## Li5AlS4 [Pnma]
ML-r2SCAN+rVV10 results
remark: without LO-TO splitting
highest phonon wavenumber at q = 0 (without LO–TO splitting): 533 cm-1